Estimated by a model fitted to DFT

Formula  Space group  Case  Theory  Remark  Result
ferroelectric orthorhombic hafnium(IV) oxide  -  substitutional W on the Hf site complexed with an O interstitial (W_Hf–O_i)  estimated hybrid DFT (HSE06)  shallow levels aren't counted  charge-state transition level (-2/-3) under the CBM 1.1 eV
anatase titanium(IV) oxide  I41/amd, #141  substitutional As on the Ti site complexed with substitutional La on the Ti site (As_Ti–La_Ti)  ML-hybrid DFT (HSE06)  shallow levels aren't counted  charge-state transition level (+2/+1) under the CBM 2.78 eV